amorphous Fe-Co-B-Ta (25 at.% Co, 14 at.% B and 9 at.% Ta, balance Fe) was studied in ML-DFT (r2SCAN) (remark: a learned potential made the glass), where its density (d) equals 9.09 g/cm³.

amorphous Hf68Al17Ta15 oxide was studied in ML-r2SCAN+rVV10 (remark: a learned potential made the glass), where its density (d) equals 8.49 g/cm³.

amorphous tantalum lanthanum oxide (Ta0.82La0.18O2.32) was studied in ML-r2SCAN+rVV10 (remark: a learned potential made the glass), where its density (d) equals 7.44 g/cm³.

Within ML-r2SCAN+rVV10, amorphous S-Te-Al (29 at.% Te and 13 at.% Al, balance S) (remark: a learned potential made the glass) is found to have a density (d) of 3.58 g/cm³.

Within ML-r2SCAN+rVV10, amorphous Se-Ge-Te-Si (30 at.% Ge, 11 at.% Te and 4 at.% Si, balance Se) (remark: a learned potential made the glass) is found to have a density (d) of 4.32 g/cm³.

Within ML-DFT (r2SCAN), amorphous Ni56Co23B21 (remark: a learned potential made the glass) is found to have a density (d) of 8.38 g/cm³.

amorphous Fe-P-Mo (7 at.% P and 2 at.% Mo, balance Fe) was studied in ML-DFT (r2SCAN) (remark: a learned potential made the glass), where its density (d) equals 7.53 g/cm³.

Within ML-DFT (r2SCAN), amorphous Co-Fe-B (35 at.% Fe and 8 at.% B, balance Co) (remark: a learned potential made the glass) is found to have a density (d) of 8.21 g/cm³.

Within ML-DFT (r2SCAN), amorphous Ca55W34Ta11 (remark: a learned potential made the glass) is found to have a density (d) of 5.53 g/cm³.

amorphous hafnium silicon lanthanum oxide (Hf0.85Si0.08La0.07O1.965) was studied in ML-r2SCAN+rVV10 (remark: a learned potential made the glass), where its density (d) equals 8.69 g/cm³.

Within ML-r2SCAN+rVV10, amorphous CaAlSiON (16.8 at.% Ca, 14.6 at.% Al, 12.8 at.% Si, 38.5 at.% O and 17.3 at.% N) (remark: a learned potential made the glass) is found to have a density (d) of 2.93 g/cm³.

amorphous tantalum gallium titanium silicon oxide (Ga/(Ta+Ga+Ti+Si) = 0.38, Ti/(Ta+Ga+Ti+Si) = 0.11, Si/(Ta+Ga+Ti+Si) = 0.09) was studied in ML-r2SCAN+rVV10 (remark: a learned potential made the glass), where its density (d) equals 5.91 g/cm³.

amorphous hafnium aluminum lanthanum oxide (Al/(Hf+Al+La) = 0.35, La/(Hf+Al+La) = 0.21) was studied in ML-r2SCAN+rVV10 (remark: a learned potential made the glass), where its density (d) equals 6.88 g/cm³.

amorphous tellurium bismuth silicon yttrium oxide (Bi/(Te+Bi+Si+Y) = 0.18, Si/(Te+Bi+Si+Y) = 0.12, Y/(Te+Bi+Si+Y) = 0.05) was studied in ML-r2SCAN+rVV10 (remark: a learned potential made the glass), where its density (d) equals 5.81 g/cm³.

Within ML-r2SCAN+rVV10, amorphous Zr35La28Hf20Y17 oxide (remark: a learned potential made the glass) is found to have a density (d) of 6.43 g/cm³.

Within ML-r2SCAN+rVV10, amorphous tellurium yttrium silicon oxide (Y/(Te+Y+Si) = 0.29, Si/(Te+Y+Si) = 0.13) (remark: a learned potential made the glass) is found to have a density (d) of 5.06 g/cm³.

Within ML-r2SCAN+rVV10, amorphous zirconium gallium hafnium yttrium oxide (Ga/(Zr+Ga+Hf+Y) = 0.24, Hf/(Zr+Ga+Hf+Y) = 0.1, Y/(Zr+Ga+Hf+Y) = 0.05) (remark: a learned potential made the glass) is found to have a density (d) of 5.86 g/cm³.

amorphous Sn55Si25Ga14In6 oxide was studied in ML-r2SCAN+rVV10 (remark: a learned potential made the glass), where its density (d) equals 5.33 g/cm³.

amorphous Te-As-Se (24 at.% As and 9 at.% Se, balance Te) was studied in ML-r2SCAN+rVV10 (remark: a learned potential made the glass), where its density (d) equals 5.43 g/cm³.

Within ML-r2SCAN+rVV10, amorphous lead germanium oxide (Ge/(Pb+Ge) = 0.44) (remark: a learned potential made the glass) is found to have a density (d) of 6.79 g/cm³.

amorphous In14Ge15Se61Te10 was studied in ML-r2SCAN+rVV10 (remark: a learned potential made the glass), where its density (d) equals 4.82 g/cm³.

amorphous La49Fe37Zr14 oxide was studied in ML-r2SCAN+rVV10 (remark: a learned potential made the glass), where its density (d) equals 5.85 g/cm³.

Within ML-r2SCAN+rVV10, amorphous ITZO (Zn:Sn:In = 85:8:7) (remark: a learned potential made the glass) is found to have a density (d) of 5.83 g/cm³.

Within ML-DFT (r2SCAN), amorphous W52Al17B11Hf20 (remark: a learned potential made the glass) is found to have a density (d) of 14.22 g/cm³.

amorphous Se-Ge-Ta (30 at.% Ge and 25 at.% Ta, balance Se) was studied in ML-r2SCAN+rVV10 (remark: a learned potential made the glass), where its density (d) equals 7.09 g/cm³.

amorphous Fe-W-B-Cr (26 at.% W, 24 at.% B and 6 at.% Cr, balance Fe) was studied in ML-DFT (r2SCAN) (remark: a learned potential made the glass), where its density (d) equals 11.37 g/cm³.

Within ML-r2SCAN+rVV10, amorphous S-In-Mg-As (29 at.% In, 18 at.% Mg and 6 at.% As, balance S) (remark: a learned potential made the glass) is found to have a density (d) of 4.29 g/cm³.

Within ML-r2SCAN+rVV10, amorphous Hf58Zr30Si12 oxynitride with 26% N (remark: a learned potential made the glass) is found to have a density (d) of 7.75 g/cm³.

Within ML-r2SCAN+rVV10, amorphous Al-Te-As (26 at.% Te and 21 at.% As, balance Al) (remark: a learned potential made the glass) is found to have a density (d) of 4.30 g/cm³.

amorphous Sn62Ge31Zr7 oxide was studied in ML-r2SCAN+rVV10 (remark: a learned potential made the glass), where its density (d) equals 5.80 g/cm³.

Within ML-r2SCAN+rVV10, amorphous AlTaON (18.8 at.% Al, 16.7 at.% Ta, 53.5 at.% O and 11 at.% N) (remark: a learned potential made the glass) is found to have a density (d) of 6.20 g/cm³.

Within ML-r2SCAN+rVV10, amorphous Te-Ag-Se (12 at.% Ag and 6 at.% Se, balance Te) (remark: a learned potential made the glass) is found to have a density (d) of 6.19 g/cm³.